Learned estimates of DFT results for possibly hypothetical materials:

With ML-DFT-r2SCAN, we obtain for Ba2Sb2O5 (Pnma) a net magnetic moment μ of 0.000 Bohr magnetons per atom. Calculations on LaAcS3 (Pnma) with ML-DFT-r2SCAN yield a net magnetic moment μ of 0.000 Bohr magnetons per atom. Calculations on GdCu2O4 (I4_1/a) with ML-DFT-r2SCAN yield a net magnetic moment μ of 0.000 Bohr magnetons per atom. Calculations on HfMn4Ga8 (I4/mmm) with ML-DFT-r2SCAN yield a net magnetic moment μ of 0.003 Bohr magnetons per atom.